- orthorhombic SrCu2SiSe4(001) in I222, from the bulk band edges: ML-r2SCAN+rVV10 IP 4.5 eV
- spinel Al2ZnSe4(111), from the bulk band edges: ML-r2SCAN+rVV10 IP 6.4 eV